Machine-learning estimates, not calculations

At the ML-predicted r2SCAN+rVV10 level, R-3m RbTbSe2(10-14) on I4/mmm Sr4P2O(101) shows an interfacial work of separation of 0.77 J/m2.
According to ML-predicted r2SCAN+rVV10, PtTe (0001) covered by NbSi₂ (0001) has an interfacial work of separation of 1.39 J/m2.
According to ML-predicted r2SCAN+rVV10, PbTe (100) covered by FeSi (110) has an interfacial work of separation of 1.16 J/m2.
According to ML-predicted r2SCAN+rVV10, Pm-3m TmAu(110) on P3121 Te(10-10) (remark: this method failed a lab check: work of separation) has an interfacial work of separation of 1.83 J/m2.
At the ML-predicted r2SCAN+rVV10 level, R32 Ni3Se2(10-11) on P21/c Co2Al9(001) shows an interfacial work of separation of 1.99 J/m2.
According to ML-predicted r2SCAN+rVV10, PtSn (101̄0) covered by NbB₂ (0001) has an interfacial work of separation of 3.23 J/m2.
At the ML-predicted r2SCAN+rVV10 level, Ti₅Si₄ (101) covered by HoRh (110) shows an interfacial work of separation of 3.09 J/m2.
At the ML-predicted r2SCAN+rVV10 level, V₂GaC (0001) covered by HfRu (111) shows an interfacial work of separation of 4.94 J/m2.
According to ML-predicted r2SCAN+rVV10, AlB2-type YSi₂ (101̄1) covered by HfTe₅ (021) has an interfacial work of separation of 0.86 J/m2.
According to ML-predicted r2SCAN+rVV10, K (110) bonded to Ta-ended ε-Fe2N-structured Ta₂N (0001) (remark: this method has passed no lab check, and failed one on pairs that react) has an interfacial work of separation of 1.17 J/m2.
According to ML-predicted r2SCAN+rVV10, Ir (110) covered by Al (100) has an interfacial work of separation of 5.48 J/m2.
At the ML-predicted r2SCAN+rVV10 level, Ca (111) bonded to orthorhombic perovskite-structured LaGaO₃ (010) (remark: this method failed a lab check: a work of adhesion's change between two substrates) shows an interfacial work of separation of 3.34 J/m2.
At the ML-predicted r2SCAN+rVV10 level, Cd (0001) covered by SrRuO₃ (010) shows an interfacial work of separation of 1.57 J/m2.
At the ML-predicted r2SCAN+rVV10 level, BaTe (100) covered by RbAlF₄ (111) shows an interfacial work of separation of 0.43 J/m2.
According to ML-predicted r2SCAN+rVV10, RbBr (110) covered by Cu₂GeTe₃ (010) (remark: this method failed a lab check: work of separation) has an interfacial work of separation of 0.22 J/m2.
According to ML-predicted r2SCAN+rVV10, HoTl (110) covered by Lu (101̄0) has an interfacial work of separation of 2.34 J/m2.
According to ML-predicted r2SCAN+rVV10, Pnma BaCO3(001) on P42/nmc ZrO2(101) has an interfacial work of separation of 0.52 J/m2.
At the ML-predicted r2SCAN+rVV10 level, RuAl (110) covered by HfB₂ (101̄1) shows an interfacial work of separation of 4.65 J/m2.
According to ML-predicted r2SCAN+rVV10, LaPb₃ (100) covered by TiN (100) has an interfacial work of separation of 1.17 J/m2.
According to ML-predicted r2SCAN+rVV10, Ag₂SeO₄ (001) covered by V₃B₂ (110) (remark: this method failed a lab check: work of separation) has an interfacial work of separation of 5.33 J/m2.
According to ML-predicted r2SCAN+rVV10, P63/mmc Zr(10-10) on I4/mcm Hf2Si(101) has an interfacial work of separation of 3.61 J/m2.
According to ML-predicted r2SCAN+rVV10, C2/m Ni3Sn4(100) on R-3m Pt3Te4(0001) has an interfacial work of separation of 1.45 J/m2.
According to ML-predicted r2SCAN+rVV10, SrS (100) covered by NdB₆ (111) (remark: this method failed a lab check: work of separation) has an interfacial work of separation of 0.57 J/m2.
At the ML-predicted r2SCAN+rVV10 level, Fdd2 Y3Ge5(001) on P42/mnm V8N(100) shows an interfacial work of separation of 3.65 J/m2.
According to ML-predicted r2SCAN+rVV10, NiGe (011) covered by ThN (100) has an interfacial work of separation of 2.14 J/m2.
At the ML-predicted r2SCAN+rVV10 level, YIr₂ (111) covered by HoHg (111) shows an interfacial work of separation of 3.95 J/m2.
According to ML-predicted r2SCAN+rVV10, K₂Se (111) covered by Al (111) (remark: this method failed a lab check: work of separation) has an interfacial work of separation of 0.43 J/m2.
According to ML-predicted r2SCAN+rVV10, Ta₂AlC (0001) covered by TmTl (110) has an interfacial work of separation of 3.17 J/m2.
At the ML-predicted r2SCAN+rVV10 level, P63/mmc Pm(0001) on Fd-3m Si(111) (remark: this method failed a lab check: work of separation) shows an interfacial work of separation of 3.3 J/m2.
According to ML-predicted r2SCAN+rVV10, Hf (0001) bonded to GeO₂ (100) (rutile type) (remark: this method failed a lab check: a work of adhesion's change between two substrates) has an interfacial work of separation of 5.82 J/m2.
According to ML-predicted r2SCAN+rVV10, Mg (0001) covered by Ba₃SnO (100) has an interfacial work of separation of 1.02 J/m2.
At the ML-predicted r2SCAN+rVV10 level, LaMg (110) covered by NbP (103) shows an interfacial work of separation of 2.63 J/m2.